amorphous Ge-Se-Si (41 at.% Se and 9 at.% Si, balance Ge); ML-HSE (remark: a learned potential made the glass); predicted gap without tail states 1.7 eV
amorphous Al53Si47 oxynitride with 40% N; ML-r²SCAN (remark: a learned potential made the glass); predicted gap with tail states 3.4 eV
amorphous Se-As-Sb (30 at.% As and 16 at.% Sb, balance Se); ML-r2SCAN+D3 (remark: a learned potential made the glass); predicted gap without tail states 1.6 eV
amorphous Si60Ta26Ti14 oxynitride with 40% N; ML-HSE (remark: a learned potential made the glass); predicted gap with tail states 3.1 eV
amorphous As-Te (42 at.% Te, balance As); ML-r2SCAN+D3 (remark: a learned potential made the glass); predicted gap without tail states 1.0 eV
amorphous Te-As-Ge-S (44 at.% As, 6 at.% Ge and 5 at.% S, balance Te); ML-HSE (remark: a learned potential made the glass); predicted gap without tail states 1.5 eV
amorphous Ga-Se-Si (36 at.% Se and 11 at.% Si, balance Ga); ML-r2SCAN+D3 (remark: a learned potential made the glass); predicted gap without tail states 1.7 eV
amorphous TaGeScON (18 at.% Ta, 14.6 at.% Ge, 1.4 at.% Sc, 45.6 at.% O and 20.5 at.% N); ML-HSE (remark: a learned potential made the glass); predicted gap with tail states 3.4 eV
amorphous Te-Ge-Se-Si (35 at.% Ge, 15 at.% Se and 9 at.% Si, balance Te); ML-HSE (remark: a learned potential made the glass); predicted gap without tail states 1.5 eV
amorphous Te-Ge (48 at.% Ge, balance Te); ML-HSE (remark: a learned potential made the glass); predicted gap without tail states 1.2 eV
amorphous silicon aluminum strontium oxide (Si0.71Al0.27Sr0.02O1.845); ML-HSE (remark: a learned potential made the glass); predicted gap with tail states 5.9 eV
amorphous Ga63Rh37 oxide; ML-r²SCAN (remark: a learned potential made the glass); predicted gap with tail states 2.8 eV
amorphous Sb-Se-Ge-Si (33 at.% Se, 17 at.% Ge and 17 at.% Si, balance Sb); ML-r2SCAN+D3 (remark: a learned potential made the glass); predicted gap without tail states 1.2 eV
amorphous S-Ga (31 at.% Ga, balance S); ML-HSE (remark: a learned potential made the glass); predicted gap without tail states 2.6 eV
amorphous Te-Ge-Se-Si (30 at.% Ge, 26 at.% Se and 9 at.% Si, balance Te); ML-r2SCAN+D3 (remark: a learned potential made the glass); predicted gap without tail states 1.2 eV
amorphous TaSiLaON (21.4 at.% Ta, 9.7 at.% Si, 1.3 at.% La, 53.4 at.% O and 14.2 at.% N); ML-r²SCAN (remark: a learned potential made the glass); predicted gap with tail states 2.7 eV
amorphous MgScTiON (28.2 at.% Mg, 15.5 at.% Sc, 3.3 at.% Ti, 42.9 at.% O and 10.1 at.% N); ML-r²SCAN (remark: a learned potential made the glass); predicted gap with tail states 2.8 eV
amorphous Al43La26Mg23Si8 oxide; ML-r²SCAN (remark: a learned potential made the glass); predicted gap with tail states 4.1 eV
amorphous Al39Sb32Mg29 oxide; ML-r²SCAN (remark: a learned potential made the glass); predicted gap with tail states 3.1 eV
amorphous Sb43Sr31Ti26 oxynitride with 20% N; ML-r²SCAN (remark: a learned potential made the glass); predicted gap with tail states 2.5 eV
amorphous Ge94Sr6 oxide; ML-HSE (remark: a learned potential made the glass); predicted gap with tail states 4.6 eV
51.4SrO-18.9Al₂O₃-16.2Ta₂O₅-13.5TeO₂ glass (mol%); ML-r²SCAN (remark: a learned potential made the glass); predicted gap with tail states 3.8 eV
amorphous MgSiON (25.5 at.% Mg, 19.3 at.% Si, 37.5 at.% O and 17.7 at.% N); ML-HSE (remark: a learned potential made the glass); predicted gap with tail states 4.0 eV
amorphous Si95Mg5 oxynitride with 28% N; ML-r²SCAN (remark: a learned potential made the glass); predicted gap with tail states 3.8 eV